Estimates, from a fitted model

For each compound: ML-estimated atomic volume Ω [Å³]; ML-estimated formation enthalpy [eV/atom]
H3Os5S is 10.9, 0.00
PtBaF6 is 14.4, -2.61
Na2MgH20Se0.12S1.88O18 is 9.4, -1.33
monoclinic NaAsH6SeC2O3 (P2_1/c, #14) is 11.9, -0.67
Rb2SnBr5.27Cl0.73 is 34, -1.48
Ho2NbPb is 25, -0.43
Sc2Ni3Si is 13.9, -0.73
Cu2Li5Te5 is 23, -0.73